However they are worded, all statements below give machine-learned estimates of the named method's results, not calculations or measurements. Some random noise has been added.

Surrogate DFT-HSE06 predicts the E_bind (neutral defects, isolated defects minus complex) for a cobalt–scandium defect pair (Co_Si–Sc_N) in disilicon dinitride oxide (Cmc2_1, No. 36) to be 5.1 eV.
For the binding energy of the complex for neutral defects (positive means attraction) of the Se–As complex (SeO–AsO) in anatase titanium dioxide, surrogate DFT-HSE06 yields about 1.72 eV.
Result for a pair made of a substitutional Se impurity at the Sb site and a substitutional S impurity at the Sb site (SeSb–SSb) in GaSb, surrogate DFT-HSE06 level, binding energy (positive if they attract) (between neutral defects): 0.31 eV.
What does surrogate DFT-HSE06 give for the binding energy (positive if they attract) (between neutral defects) of the complex formed by a Ta interstitial defect and substitutional P on the Ti site (Ta$_\text{i}$–P$_\text{Ti}$) in antiferrodistortive TiSrO$_3$? 2.7 eV.
The predicted binding energy (positive if they attract) (between neutral defects) for the silicon–silicon complex (SiO–SiLa) in hexagonal La2O3 (P-3m1, no. 164), using surrogate DFT-HSE06, is 3.4 eV.
For the binding energy of the complex (> 0 is attractive) for neutral pair from neutral constituents of Bi on Ge's site next to interstitial B in rutile GeO2 (P42/mnm), surrogate DFT-HSE06 yields 0.45 eV.
Density functional theory with surrogate DFT-HSE06 puts the binding energy (positive if they attract) (between neutral defects) for the (C_O–P_O) defect complex in ordered Hf0.5Zr0.5O2 (No. 7, an ordered alloy) at 2.3 eV.
